Surrogate-model predictions

Q: What does ML-predicted r2SCAN+rVV10 give for P-31c Ti3O(10-10) on Pnma Sr2Si(100) (remark: this method failed a lab check: work of separation)?
A: The interfacial work of separation is 1.6 J/m^2.

Q: What does ML-predicted r2SCAN+rVV10 give for a film of BaPd(010) on Mo5Si3(110)?
A: The interfacial work of separation is 1.8 J/m^2.